Please note that all values here are machine-learned estimates of the indicated method's results, not actual calculations or measurements. Some random noise has been added.

For the separation energy per unit area (after relaxation, impurity kept on the side that minimizes the energy) for an interface holding chlorine impurities at 1.1e15 cm⁻² between NiAl (110) and ZrSi (111) (FeB type) (remark: this method has passed no lab check, and failed one on pairs that react), the ML-predicted r2SCAN+rVV10 value is 0.38 J m-2.
As for Nb (110) bonded to HfO2 (-111) (baddeleyite structure) with 0.45 ML of boron in between (remark: not checked against measurements), the interfacial work of separation with ML-predicted DFT-r2SCAN comes out at about 1.28 J m-2.
Within the ML-predicted r2SCAN+rVV10 approximation, the relaxed interfacial work of separation for a film of Pt (111) on SrF2 (110) (fluorite type) with 12.8 oxygen atoms per square nanometre at the interface (remark: this method failed a lab check: a work of adhesion's change between two substrates) takes the value 0.7 J m-2.
Based on ML-predicted DFT-r2SCAN, the relaxed separation work (lower of the values for leaving the impurity on the film or on the substrate) for Ru (0001) deposited over 13.1 nitrogen atoms per square nanometre on PdCoO2 (01-12) (delafossite type) (remark: not checked against measurements) is estimated at 0.8 J m-2.
Checked the ML-predicted r2SCAN+rVV10 work of adhesion (energy per area to part the interface into relaxed surfaces, leaving the impurity where the energy is lower) for the Ag (111)/InTaO4 (010) (wolframite type) junction incorporating hydrogen impurities at 1.3e15 cm⁻² (remark: this method failed a lab check: a work of adhesion's change between two substrates) and got about 0.80 J m-2.
The table lists the ML-predicted DFT-r2SCAN relaxed work of separation (cost per unit area of detaching the film, with the impurity on the more favourable face) for a film of Ta (110) on AlF3 (10-10) (rhombohedral trifluoride type) with boron at 0.25 monolayer coverage at the interface (remark: not checked against measurements) as about 0.7 J m-2.
With exchange and correlation described by ML-predicted DFT-r2SCAN, the work of adhesion (energy per area to part the interface into relaxed surfaces, leaving the impurity where the energy is lower) for the Au (001)/IrO2 (100) (rutile type) junction incorporating 2.4 atoms of zirconium per square nanometre (remark: not checked against measurements) is about 0.78 J m-2.
For In (101) bonded to ScB2 (10-11) (aluminium diboride type) with silicon at an areal density of 2.4 nm^-2 in between (remark: not checked against measurements), the ML-predicted DFT-r2SCAN relaxed work of separation (cost per unit area of detaching the film, with the impurity on the more favourable face) is about 1.1 J m-2.
For the relaxed work of separation (impurity left on the energetically preferred surface) for the Rh (001)/LiNbO3 (11-20) (lithium niobate type) boundary decorated with chromium at a dose of 1.1e15 cm^-2 (remark: not checked against measurements), the ML-predicted DFT-r2SCAN value is about 2.1 J m-2.
Based on ML-predicted DFT-r2SCAN, the impurity-modified work of separation for the interface between Mo (110) and W2C (111) (ζ-Fe2N type) containing 6.1e14 atoms/cm² of oxygen (remark: not checked against measurements) is estimated at about 2.4 J m-2.
In the ML-predicted r2SCAN+rVV10 description of an interface holding 2.3 nitrogen atoms per square nanometre between Cr (110) and ZrN (110) (rock salt type) (remark: this method has passed no lab check, and failed one on pairs that react), the relaxed work of separation (cost per unit area of detaching the film, with the impurity on the more favourable face) is about 3.72 J m-2.
The ML-predicted r2SCAN+rVV10 functional places the interfacial work of separation for RuAl (110) on MoB2 (10-14) (rhombohedral MoB2 type) with 5.3 atoms/nm² of magnesium between them (remark: this method has passed no lab check, and failed one on pairs that react) at about 2.2 J m-2.
For a system consisting of Os (0001) in contact with Pd2Si (11-21) (Fe2P type) across an interface containing nitrogen at 5.6 atoms per nm² (remark: this method has passed no lab check, and failed one on pairs that react), the ML-predicted r2SCAN+rVV10 relaxed work of separation (cost per unit area of detaching the film, with the impurity on the more favourable face) is 2.2 J m-2.
With exchange and correlation described by ML-predicted DFT-r2SCAN, the relaxed adhesion energy (work per area to split the interface, minimized over which surface keeps the impurity) for the Ir (111)/SrO (110) (rock salt type) stack with 8.0 atoms/nm² of magnesium between the layers (remark: not checked against measurements) is 1.32 J m-2.
If you need the interfacial work of separation (both surfaces relaxed, impurity retained by the one that binds it more strongly) for an interface holding 1.2e15 atoms/cm² of fluorine between Tl (0001) and LiTaO3 (10-10) (lithium niobate type) (remark: this method failed a lab check: a work of adhesion's change between two substrates), ML-predicted r2SCAN+rVV10 gives about 0.7 J m-2.
The ML-predicted r2SCAN+rVV10 value of the work of separation (relaxed, with the impurity staying on whichever surface gives the lower energy) for Cu (111)/RuO2 (110) (rutile type) with a sheet density of 1.1e15 chlorine atoms per cm² between film and substrate (remark: this method has passed no lab check, and failed one on pairs that react) is 0.90 J m-2.
Question: For Cr (110) deposited over 1.7e14 atoms/cm² of carbon on NbN (001) (rock salt type) (remark: this method has passed no lab check, and failed one on pairs that react), what is the relaxed interfacial work of separation in ML-predicted r2SCAN+rVV10? Answer: 2.76 J m-2.
